Machine-learning estimates, not calculations

At the surrogate r2SCAN level, Lu on the Ta site paired with a Ta vacancy in Ta (space group Im-3m) (bcc) shows a migration barrier of 1.03 eV.
According to ML-predicted r2SCAN, tungsten migration by the interstitial mechanism in GeO2 (space group P42/mnm) (rutile, charge +2) has a hopping barrier for long-range diffusion of 1.81 eV.
At the ML-HSE06 level, Mo_i [+1] in litharge-type SnO shows an energy barrier for diffusion (excluding formation) of 1.03 eV.
At the estimated r2SCAN level, I in interstitial configuration in charge state +1 in rock-salt MgO shows a rate-limiting migration barrier of 1.72 eV.
At the surrogate r2SCAN level, W substituting C and migrating via a C vacancy, q = -1 in 4H-SiC shows a migration barrier of 4.09 eV.
At the ML-estimated r2SCAN level, mobile interstitial C carrying total charge +4 in Y3Al5O12 (garnet) shows a migration energy of 1.46 eV.
According to estimated r2SCAN, the Li_Si–V_Si complex in TiSi2 (space group Fddd) (C54) has a migration energy of 1.26 eV.
According to ML-predicted r2SCAN, the +1 state of interstitially diffusing Pd in YF3 (space group Pnma) (orthorhombic) has an activation energy for migration of 1.29 eV.
According to ML-r2SCAN, the Nb interstitial with charge +3 in BAs (zinc-blende) has a migration barrier of 2.55 eV.
At the ML-r2SCAN level, the interstitial Ru atom, q = +1 in tetragonal ZrO2 shows a migration enthalpy of 2.23 eV.
According to estimated r2SCAN, the interstitial Be atom carrying total charge +2 in LaAlO3 (rhombohedral) has a migration barrier of 1.26 eV.
At the ML-predicted r2SCAN level, diffusing Lu interstitials carrying total charge +3 in ZrSiO4 (space group I41/amd) (zircon-type) shows a long-range migration barrier of 0.89 eV.
At the ML-r2SCAN level, interstitial Ga atoms with charge -1 in zinc-blende AlAs shows a hopping barrier for long-range diffusion of 1.1 eV.
At the surrogate r2SCAN level, N_int, q = +3 in HfO2 (monoclinic) shows a migration barrier of 1.9 eV.
At the ML-estimated r2SCAN level, W_i in the +3 charge state in anatase TiO2 shows a kinetic barrier to long-range diffusion of 1.73 eV.
At the ML-predicted r2SCAN level, Ru interstitial, q = 0 in GaN (space group P63mc) (wurtzite) shows a diffusion barrier of 1.49 eV.